formula  symmetry  case  theory  remark  result
a-ZrO2/Tl3Bi interface  -  -  ML-r2SCAN meta-GGA  a learned potential made the glass; this method failed a lab check  effective metal work function 3.98 eV
Zn16CoIr9Pt3C3  I4/mmm  -  ML-r2SCAN meta-GGA  -  incompressibility 206 GPa
Ca2MgAu2  Immm  -  ML-r2SCAN meta-GGA  -  plasma frequency 5.11 eV
Zr in Rh at 750 K  -  -  ML-r2SCAN meta-GGA  -  free energy of grain boundary segregation -0.54 eV
Cu2PdO3  Cccm  -  ML-r2SCAN+U  -  shear elastic modulus 34.0 GPa
SrHf0.5Sn0.5O3/Na0.5Ag0.5TaO3 on NaNbO3(001)  -  -  an ML model of a dielectric-dependent hybrid + spin-orbit coupling  this method failed a lab check  VBO (SrHf0.5Sn0.5O3 − Na0.5Ag0.5TaO3) -1.14 eV
aluminum containing dissolved sodium at 500 kelvin  -  -  ML-r2SCAN meta-GGA  -  free energy of grain boundary segregation -0.82 eV
CuPdSbSe3 (100)  P212121  from the bulk band edges  ML-HSE06 hybrid DFT  -  E_vac − E_VBM 5.45 eV
C7H13IO5  C2  -  ML-r2SCAN+rVV10  -  ΔHf -0.44 eV per atom
BaMg4Ga3Se8 (001)  C2/m  -  ML-r2SCAN meta-GGA  -  E_vac − E_VBM 3.96 eV
SrMgSbF  P4/nmm  O-on-F substitution, Δμ at the growth limit of lowest defect ΔHf  ML-r2SCAN with HSE06 band edges  further charges may be stable  defect formation enthalpy with the Fermi energy at midgap 1.22 eV
Ta2Ni in contact with Si (110)  -  -  ML-r2SCAN meta-GGA  -  interface energy 0.21 J/m2
Ra2TeF8  C2/m  -  ML-r2SCAN meta-GGA  -  mh* 6.3 m_e
amorphous Al52Ga48 oxynitride with 22% N  -  -  ML-r2SCAN meta-GGA  a learned potential made the glass  estimated bandgap energy with band tails included 2.80 eV
Immm RbO(011) on F-43m CdS(111)A  -  -  ML-r2SCAN+rVV10 with HSE06 band edges  -  VBO (RbO − CdS) 1.09 eV
amorphous Si7Se71Te22  -  -  ML-r2SCAN+D3  a learned potential made the glass  energy of formation 0.00 eV per atom
MnO(SeO4)  P4/nmm  -  ML-HSE06 hybrid DFT  -  ΔHf -0.89 eV per atom
monolayer SnSe2 on TiC(100)  -  -  ML-r2SCAN+rVV10  -  work per unit area to rigidly separate the interface 0.62 J/m2
Sr2Fe4SiP3  Amm2  -  ML-r2SCAN meta-GGA  -  estimated energy gap 0.00 eV
AlSi7As7P8Ru8Pt  P-1  -  ML-r2SCAN meta-GGA  -  electron effective mass m* 0.85 m_e
FWIr  Imma  (121) surface  ML-r2SCAN meta-GGA  -  WF 4.90 eV
a-GeSiTeSe (atomic ratio Ge:Si:Te:Se = 3:17:53:27)  -  -  ML-HSE06 hybrid DFT  a learned potential made the glass  estimated gap without tail states 1.68 eV
Li18Pu5WSe18  P1  -  ML-r2SCAN meta-GGA  -  ΔHf -1.48 eV per atom
BaZnSbTe4  P-1  -  ML-r2SCAN meta-GGA  without LO-TO splitting  ω_max(Γ) 200 cm⁻¹